CdRb2O2 (I4/mmm), interstitial B, in the growth that favours it most / ML-r²SCAN with HSE06 band edges (remark: further charges may be stable) / formation energy with Fermi level in mid gap 2.70 eV
ZnMg3Se4 (I-42m), Sn dopant on a Se site / an ML model of the study of a defect (r²SCAN+rVV10, against HSE06's band edges) (remark: further charges may be stable) / defect's formation energy in mid-gap, under the growth that favours it 3.23 eV